README: all listed values are machine-learned estimates of what the stated method would give and should not be cited as calculations or measurements. Some random noise has been added.

In this work, the interstitial detachment energy (cost of moving the added interstitial far from the cluster, all species neutral) for the complex formed when a single niobium interstitial joins a monovacancy with three As substituted in its first shell in α-Ge at the surrogate DFT-HSE06 level is about 2.50 eV.
Entry for interstitial lithium at the junction of Ir and Si(001) (remark: an idealized interface): surrogate DFT-r2SCAN dopant segregation energy = -0.85 eV.
What does surrogate DFT-HSE06 give for the E_b (energy released on pairing) for neutral pair from neutral constituents of a pair made of a Ga substitutional and a vanadium substitutional in diamond cubic Si (Fd3̄m)? about 1.09 eV.
The surrogate DFT-r2SCAN prediction for the segregation energy (energy change on moving the dopant from inside the semiconductor to its most stable interface site) of magnesium occupying one Ge site at the buried interface of Pt2Ge-covered Ge(111) (remark: an idealized interface) is about -2.58 eV.
For the interface segregation energy (lowest-energy interface site minus semiconductor bulk site) for V3Ir (relaxed from COD 1523683) on Si(001) with the vanadium interstitial at the interface (remark: an idealized interface), the surrogate DFT-r2SCAN value is -2.79 eV.
The surrogate DFT-HSE06 prediction for the overall binding energy of the vacancy-centred SiP3V cluster in diamond-cubic germanium (remark: all defects neutral) is 4.04 eV.
Checked the surrogate DFT-r2SCAN separation energy per unit area (after relaxation, impurity kept on the side that minimizes the energy) for Zn(0001) on W-ended WC(0001) with 9.8e14 fluorine atoms per square centimetre where the two meet (remark: not checked against measurements) and got about 0.2 J/m2.
